Machine-learning estimates, not calculations

[estimated HSE06] monoclinic HfO2 (space group P21/c), extra Co atom between lattice sites immediately neighbouring substitutional Sn on the Hf site: pair binding energy at total charge +1 = 0.14 eV
[ML-HSE06] α-Al2O3 (space group R-3c), nearest-neighbour configuration of Sn substituting for Al and Si at a site normally held by Al (remark: shallow levels aren't counted): position of the 0/-2 level above the VBM = 6.89 eV